Within ML-HSE06 with spin–orbit coupling, the indium arsenide/GaAs₀.₆₈₇₅Sb₀.₃₁₂₅ interface, (001) orientation, at the in-plane lattice constant of ZnTe (remark: this method failed a lab check) is found to have a CBM of the second layer relative to the first layer of 0.35 eV.
Within ML-r²SCAN, Zn₅RhY₆ [No. 8] is found to have a bulk modulus B of 68 GPa.
Pnma Co2Si(100) on R-3m Sr2NBr(10-14) was studied in ML-r²SCAN+rVV10 (remark: this method failed a lab check), where its W_sep equals 1.92 J/m2.
Cu on Np's site in Tl2Cu2NpS4 [C2/m] (in the growth that favours it most) was studied in ML-r²SCAN with HSE06 band edges (remark: further charges may be stable), where its formation energy with the Fermi level at midgap equals 0.94 eV.